These calculated values have been blurred a little, so none is exact

approximate HSE06 predicts that a nearest-neighbor pair of interstitial hydrogen and tungsten replacing an indium atom in InGaZnO4 in P2/m (an ordered alloy) (remark: W_In–H_i(+4) may not be converged; W_In(+3) may not be converged) has a stabilization energy of the pair in W_In(+3) + H_i(+1) → W_In–H_i(+4) of -0.52 eV.